Estimated by a model fitted to DFT

I4/mmm Ca4P2O(001) on Fd-3m Y2Ti2O7(100) | estimated r²SCAN+rVV10 | work of separation 1 J/m²
MgTiO$_{3}$(0001) with an YPt$_{3}$(111) overlayer | estimated r²SCAN+rVV10 (remark: this method failed a lab check: work of separation) | work of separation 1.3 J/m²
Na$_{3}$OCl(100) with a PrMg$_{2}$(100) overlayer | estimated r²SCAN+rVV10 (remark: this method failed a lab check: work of separation) | work of separation 1.8 J/m²
Cd(0001) on a TiO2-terminated cubic perovskite-type SrTiO$_{3}$(001) substrate | estimated r²SCAN+rVV10 (remark: this method failed a lab check: a work of adhesion's change between two substrates) | work of separation 0.7 J/m²